Neural-network predictions for materials that may not exist (not simulated directly).

Task: estimate the ML-r²SCAN result for IrTiSe [P21/c] (temperature: 300 K).
Answer: isotopically pure lattice thermal conductivity 7.8 W/mK

Task: estimate the ML-r²SCAN result for Sn3VHfSe2S4 [Cm] (temperature: 300 K).
Answer: isotopically pure lattice thermal conductivity 1.17 W/mK

Task: estimate the ML-r²SCAN result for double perovskite NbScCa2O6 (temperature: 300 K).
Answer: isotopically pure lattice thermal conductivity 4.8 W/mK

Q: What does ML-r²SCAN give for InAcY2S6 [Pna21] (temperature: 300 K)?
A: The isotopically pure lattice thermal conductivity is 1.33 W/mK.

Q: What does ML-r²SCAN+rVV10 give for Zn2TeO [P2]?
A: The direction-averaged phonon thermal conductivity of the isotopically pure crystal at 300 K from the Boltzmann transport equation with r2SCAN is 4.3 W/mK.

Q: What does ML-r²SCAN+rVV10 give for GdLiTe2 [R-3m] (temperature: 300 K)?
A: The isotopically pure lattice thermal conductivity is 1.82 W/mK.

Q: What does ML-r²SCAN+U give for Bi2CoTiO6 [Pm] (at 300 K)?
A: The isotopically pure lattice thermal conductivity is 2.32 W/mK.

Q: What does ML-r²SCAN+rVV10 give for BiCs5O4 [C2/m] (temperature: 300)?
A: The direction-averaged phonon thermal conductivity of the isotopically pure crystal at 300 K from the Boltzmann transport equation with r2SCAN is 0.56 W/mK.

Task: estimate the ML-r²SCAN+rVV10 result for CaRaS2 [R-3m] (temperature: 300 K).
Answer: isotopically pure lattice thermal conductivity 3.6 W/mK

Task: estimate the ML-r²SCAN+rVV10 result for SnMg2GeAs4 [I-4].
Answer: direction-averaged phonon thermal conductivity of the isotopically pure crystal at 300 K from the Boltzmann transport equation with r2SCAN 13.3 W/mK

Q: What does ML-r²SCAN+rVV10 give for BeHgZn2Se4 [I-42m]?
A: The direction-averaged phonon thermal conductivity of the isotopically pure crystal at 300 K from the Boltzmann transport equation with r2SCAN is 3.4 W/mK.

Task: estimate the ML-r²SCAN result for Mn8Gd3Ac9Na4O36 [P-3m1] (temperature: 300 K).
Answer: isotopically pure lattice thermal conductivity 1.93 W/mK